C₇H₁₁N₃O₃ in P1̄ by ML-r²SCAN and r²SCAN+rVV10 → static dielectric constant κ 4.02
Ir₃RhSc₂Ge₄ in P4̄m2 by ML-r2SCAN → shear modulus μ 43.0 GPa
Cu₆Tl₄O₅ in P31c by ML-r²SCAN+U → estimated VBM–CBM gap 1.34 eV
Sc8Hf2N9 in P-1 by ML-r2SCAN → estimated VBM–CBM gap 0.00 eV
Sn₄ZnCo₂ in R3̄m by ML-r2SCAN → shear modulus μ 45.8 GPa
Zr3Zn4Ga2 in C2/m, (101) surface by ML-r2SCAN → surface energy γ 1.69 J m-2
Mn₃K₅F₁₄ in Cccm by ML-r²SCAN+U → shear modulus μ 17.5 GPa
Zn0.1875Cd0.8125Se/In0.625Al0.375As on InAs(001) by ML-HSE06 + spin-orbit coupling (remark: this method failed a lab check) → E_v(first layer) - E_v(second layer) -0.69 eV
Na₄SO₄ in I4̄2m by ML-r2SCAN → B_0 42.3 GPa
Au2Ni6Si5 in Pm-3 by ML-r2SCAN → shear modulus μ 58 GPa
TbNiSeO₇H₃ in Pnma by ML-r²SCAN+U and HSE06 → static dielectric constant κ 8.1
InSeO₄H in P1̄, Cl(O), in the growth that favours it most by ML-r²SCAN with HSE06 band edges (remark: further charges may be stable) → formation energy with the Fermi level at midgap 1.60 eV
K₂GeSe₃ in P1̄, F(Se) by ML-HSE06 (remark: further charges may be stable) → transition level ε(+1/0) measured from the VBM 1.49 eV
MgBaGe in Pnma by ML-r2SCAN → effective mass of a hole (m*_h) 0.38 mₑ
Ni₈La₁₆O₃₃ in I4̄ by ML-r²SCAN+U → unscreened plasma frequency 1.13 eV
amorphous Fe69Ca16P15 oxide by ML-r²SCAN+rVV10 (remark: a learned potential made the glass) → modulus of elasticity in tension 79 GPa
Ga₀.₅₆₂₅In₀.₄₃₇₅As/In₀.₆₂₅Ga₀.₃₇₅As₀.₅₆₂₅P₀.₄₃₇₅ heterojunction, coherently strained to (001)-oriented InP by ML-HSE06 + spin-orbit coupling (remark: this method failed a lab check) → E_v(first layer) - E_v(second layer) 0.16 eV
La₃Al₁₅Ge₂Ir₂Pd₃ in Pnma by ML-r2SCAN → B_0 111 GPa
Au₂W₅Ga₄Zn₄Ti₅ in I4/m by ML-r2SCAN → B_0 169 GPa
Rh₉PtIr₂ in I4̄ by ML-r2SCAN → shear modulus μ 168 GPa
W15Mo16Bi in F-43m by ML-r2SCAN → formation energy per atom 0.11 eV per atom
amorphous Sr0.8Sn0.2O1.2 on GaN by ML-r²SCAN with hybrid band edges (remark: a learned potential made the glass; this method failed a lab check) → conduction band discontinuity (insulator relative to the semiconductor) 0.67 eV
P63mc CdSe(10-10) on P-3m1 CaZn2As2(10-11) by ML-r²SCAN+rVV10 with HSE06 band edges → E_v(film) - E_v(substrate) -1.35 eV
B₁₆Ni₇InO₄₈ in C2/m by ML-r²SCAN+U → formation energy per atom -1.77 eV per atom